Estimated by a model fitted to DFT

{"compound": "face-centered cubic Pb(111) covered by monoclinic Pt₆Si₅(001)", "method": "ML-r2SCAN+rVV10", "interfacial work of separation [J/m^2]": 2.16}
{"compound": "Pmc21 ScAlN2(110) [wurtzite (10-10)] on Immm Li2PdO2(011)", "method": "ML-r2SCAN+rVV10", "interfacial work of separation [J/m^2]": 1.99}
{"compound": "R-3m PdCoO2(0001) on P63mc BeO(11-20)", "method": "ML-r2SCAN+rVV10", "remark": "this method failed a lab check: work of separation", "interfacial work of separation [J/m^2]": 1.68}
{"compound": "rhombohedral RbTmS₂(0001) covered by monoclinic PbTi₃O₇(001)", "method": "ML-r2SCAN+rVV10", "interfacial work of separation [J/m^2]": 0.66}
{"compound": "rhombohedral Sb(0001) covered by 3C-Ag(110)", "method": "ML-r2SCAN+rVV10", "interfacial work of separation [J/m^2]": 1}
{"compound": "tetragonal ZnF₂(100) covered by cubic TmAu(100)", "method": "ML-r2SCAN+rVV10", "remark": "this method failed a lab check: work of separation", "interfacial work of separation [J/m^2]": 2.74}
{"compound": "P6/mmm SrPd5(0001) on Fm-3m Pb(100)", "method": "ML-r2SCAN+rVV10", "interfacial work of separation [J/m^2]": 2.63}
{"compound": "tetragonal Ti₅Te₄(100) covered by cubic LiZn(110)", "method": "ML-r2SCAN+rVV10", "interfacial work of separation [J/m^2]": 0.81}
{"compound": "Pb(001) coating on rutile-type TiO₂(100)", "method": "ML-r2SCAN+rVV10", "remark": "this method failed a lab check: a work of adhesion's change between two substrates", "interfacial work of separation [J/m^2]": 0.44}
{"compound": "Cd(0001) coating on RuSi(110)", "method": "ML-r2SCAN+rVV10", "remark": "this method has passed no lab check, and failed one on pairs that react", "interfacial work of separation [J/m^2]": 1.56}
{"compound": "wurtz-stannite Cu₂MgSiSe₄(010) covered by wurtzite-stannite Cu₂HgSiSe₄(010)", "method": "ML-r2SCAN+rVV10", "interfacial work of separation [J/m^2]": 0.66}
{"compound": "cubic Mg₂Si(110) covered by body-centered cubic W(100)", "method": "ML-r2SCAN+rVV10", "remark": "this method failed a lab check: work of separation", "interfacial work of separation [J/m^2]": 2.94}
{"compound": "Fm-3m CoSi2(111) on Pbcm TlF(100)", "method": "ML-r2SCAN+rVV10", "remark": "this method failed a lab check: work of separation", "interfacial work of separation [J/m^2]": 0.55}
{"compound": "Rh(001) coating on La-terminated La₂SiO₅(010)", "method": "ML-r2SCAN+rVV10", "remark": "this method failed a lab check: a work of adhesion's change between two substrates", "interfacial work of separation [J/m^2]": 1.29}
{"compound": "hexagonal HfB₂(0001) covered by hexagonal YSi₂(101̄1)", "method": "ML-r2SCAN+rVV10", "interfacial work of separation [J/m^2]": 3.86}
{"compound": "chalcopyrite MgGeP₂(110) covered by hexagonal Pd₂Ge(101̄0)", "method": "ML-r2SCAN+rVV10", "remark": "this method failed a lab check: work of separation", "interfacial work of separation [J/m^2]": 1.91}
{"compound": "rhombohedral RbLuS₂(101̄4) covered by cubic PtSn₂(111)", "method": "ML-r2SCAN+rVV10", "remark": "this method failed a lab check: work of separation", "interfacial work of separation [J/m^2]": 0.5}
{"compound": "scheelite-type CaWO₄(101) covered by tetragonal Cr₅B₃(112)", "method": "ML-r2SCAN+rVV10", "remark": "this method failed a lab check: work of separation", "interfacial work of separation [J/m^2]": 1.46}
{"compound": "Fm-3m LaTe(100) on Fm-3m Ag(100)", "method": "ML-r2SCAN+rVV10", "interfacial work of separation [J/m^2]": 1.19}
{"compound": "cubic Rb₃AuO(100) covered by cubic Laves phase LuIr₂(100)", "method": "ML-r2SCAN+rVV10", "remark": "this method failed a lab check: work of separation", "interfacial work of separation [J/m^2]": 1.25}
{"compound": "cubic GeTe(110) covered by rhombohedral MgTiO₃(101̄4)", "method": "ML-r2SCAN+rVV10", "interfacial work of separation [J/m^2]": 0.55}
{"compound": "K(110) on BaF2(110) (fluorite structure)", "method": "ML-r2SCAN+rVV10", "remark": "this method failed a lab check: a work of adhesion's change between two substrates", "interfacial work of separation [J/m^2]": 0.4}
{"compound": "face-centered cubic Pt(111) covered by B2 SmRh(110)", "method": "ML-r2SCAN+rVV10", "interfacial work of separation [J/m^2]": 3.93}
{"compound": "Ce(111) coating on LiF(001)", "method": "ML-r2SCAN+rVV10", "remark": "this method failed a lab check: a work of adhesion's change between two substrates", "interfacial work of separation [J/m^2]": 0.49}